Estimated by a model fitted to DFT

estimated HSE06 gives a nearest-neighbor pair of zirconium substituting for hafnium and a silver atom occupying a hafnium site in monoclinic HfO2 an energy released by the reaction Ag_Hf(+1) + Zr_Hf(0) → Ag_Hf–Zr_Hf(+1) of -0.01 eV. estimated HSE06 gives N on C's site next to interstitial Cr in 4H-SiC (remark: shallow levels aren't counted) a +3/+2 thermodynamic level (from VBM) of 0.36 eV.